Read every value below as a machine-learned estimate of what the stated method would give, not as a calculation or measurement. Some random noise has been added.

ML-HSE06 puts the binding energy for interstitial Hf immediately neighbouring the C-on-Ge substitution in SiGe, ordered as zinc blende (the real alloy is random) (remark: all defects neutral) at 0.5 eV.
For a system consisting of the Tl(0001)/B-ended CuAl2-type W2B(001) interface with H at a dose of 9.7e14 cm^-2 (remark: not checked against measurements), the ML-r2SCAN work of separation (relaxed, with the impurity staying on whichever surface gives the lower energy) is about 0.5 J/m².
For reference, the ML-HSE06 defect-defect binding energy for B occupying one Zr site in the first coordination shell of a single vanadium atom replacing Zr in ZrO2 (P21/c) (remark: all defects neutral) is 4.0 eV.
For the binding energy (drop in energy from two distant neutral defects to one neutral pair) for Cr substituting for In adjacent to a single In vacancy in InP, the ML-HSE06 value is 0.50 eV.
For a system consisting of a single Ti interstitial with F substituting for Ge as its nearest neighbour in Ge (Fd-3m), the ML-HSE06 binding energy (separated minus paired, all defects neutral) is 2.54 eV.
ML-r2SCAN predicts the interfacial segregation energy (energy at the preferred interface site, taking the semiconductor interior as zero) for the Ga-on-Ge substitution where CoSi meets Ge(001) (remark: an idealized interface) to be -0.6 eV.
Density functional theory with ML-r2SCAN+rVV10 puts the work of separation after relaxation for a layer of Tl(0001) on a substrate of Ga2O3(100) (β-gallia structure) with O at 12.1 atoms per nm² sandwiched between them (remark: this method failed a lab check: a work of adhesion's change between two substrates) at 0.5 J/m².
The entry for the defect in Ge (Fd-3m) made by adding interstitial Ag to the Si4V cluster records the ML-HSE06 neutral-interstitial binding energy as about 3.67 eV.
With the ML-HSE06 functional, the pair binding energy (energy of the isolated neutral defects minus that of the neutral pair) for F at an interstitial site adjacent to an interstitial Nb atom in Si (Fd-3m) works out to 1.36 eV.
For Be on the Si sublattice sitting between the W (bcc) film and the Si(110) surface (remark: an idealized interface), ML-r2SCAN gives the segregation energy (final minus initial energy as the dopant leaves the semiconductor interior for the best interface site) as -1.31 eV.
Note on Hf at an interstitial site at the buried interface of Ru (hcp)-covered SiGe(110) (remark: an idealized interface): dopant segregation energy (best interface site relative to the semiconductor interior, negative if the interface is preferred) with ML-r2SCAN is -3.8 eV.
Method: ML-HSE06; property: neutral binding energy (referenced to the two isolated neutral defects, positive if pairing is favoured); structure: the nearest-neighbour configuration of an extra vanadium atom between lattice sites and the Pd interstitial in CdTe (F-43m); value: 1.2 eV.
Density functional theory with ML-HSE06 puts the defect-pair binding energy (all species neutral, positive for attraction) for ZnTe containing Si substituting for Zn and a single C interstitial as nearest neighbours at 2.9 eV.
Note that the ML-r2SCAN+rVV10 work of separation (relaxed, with the impurity staying on whichever surface gives the lower energy) for Pt(001) on rutile-type RuO2(100) with Cl impurities at 1.1e15 cm⁻² between them (remark: this method has passed no lab check, and failed one on pairs that react) is about 1.03 J/m2.
